ML estimates for possibly hypothetical materials

We ran ML-r2SCAN+rVV10 on Pnma HfSi(210) on Fm-3m RbH(110) (remark: this method failed a lab check) and found that its work of separation is 1.00 J/m².

When Fm-3m La(110) on P63/mmc Hf(0001) is calculated with ML-r2SCAN+rVV10 (remark: this method failed a lab check), the work of separation is 2.38 J/m².

We ran ML-r²SCAN on AgSeF5 (Cc, No. 9) and found that its electron effective mass is 1.59 m_e.

When amorphous Si8Te87S5 (at.%) is calculated with ML-r2SCAN+rVV10 (remark: a learned potential made the glass), the formation energy is 0.07 eV/atom.

When Sc6Ga17Ni2Pd11 (P4/mmm) is calculated with ML-r²SCAN, the predicted band gap is 0.00 eV.

We ran ML-r2SCAN+rVV10 on In2GeO2 (Pnma) and found that its predicted band gap is 0.00 eV.

When amorphous Ge26Sb17Se42Te15 is calculated with ML-r2SCAN+D3 (remark: a learned potential made the glass), the formation energy is -0.11 eV/atom.

We ran an ML model of the study of adsorption in HSE06+D4 (starting from r2SCAN+rVV10's structures) on a (110)-oriented surface of Nd2TiS5 (Pnma, No. 62) and found that its adsorption energy of NH3 by HSE06+D4 is -1.16 eV.

When Ir on Hf's site in HfO2 (Pnma) is calculated with an ML model of the study of a defect (r2SCAN, against HSE06's band edges) (remark: further charges may be stable), the defect's formation energy in mid-gap, under the growth that favours it is 2.45 eV.

We ran ML-HSE06 on a learned potential's paths on Sr migration by the vacancy mechanism in Cu2SrO3 (Pmmn) (charge: 2, path: the easiest) and found that its migration barrier is 2.01 eV.

We ran ML-r²SCAN on ZnZr5S10 (P1, No. 1) and found that its predicted band gap is 0.00 eV.

We ran ML-r2SCAN, quasi-harmonic to first order on Ba8Tm9In3N5 (Amm2) and found that its mean linear thermal expansion at 300 K by r2SCAN is 11.5 10⁻⁶/K.